Rough figures, taken from calculations and perturbed at random

approximate HSE06 gives substitutional N on the O site directly beside substitutional Mg on the Hf site in polar orthorhombic HfO2 a fixed-charge binding energy for Mg_Hf(-1) + N_O(+3) → Mg_Hf–N_O(+2) of 3.38 eV.